These calculated values have been blurred a little, so none is exact

[approximate hybrid DFT (HSE06)] quartz (silicon dioxide) (P3₂21, #154), substitutional Zr on the Si site adjacent to an interstitial Li atom: (+/0) defect level above the top of the valence band = 6.14 eV
[approximate hybrid DFT (HSE06)] sapphire (aluminum oxide), substitutional C on the Al site adjacent to an O interstitial: Eb ((C_Al-Oᵢ)′′′ from C_Al′ + Oᵢ′′, energy released on pairing) = 2.7 eV
[approximate hybrid DFT (HSE06)] HfO2 (Pca21), vacancy of O next to interstitial H: Eb (n-type limit, EF = Ec, energy released on pairing) = 0.52 eV